Estimated by a model fitted to DFT

HfO2 in Pca2_1, Cu_Hf-O_i by ML-estimated hybrid DFT (HSE06) => binding energy for (Cu_Hf-O_i)′′′′′ formed from Cu_Hf′′′ + O_i′′ (isolated defects minus complex) -0.18 eV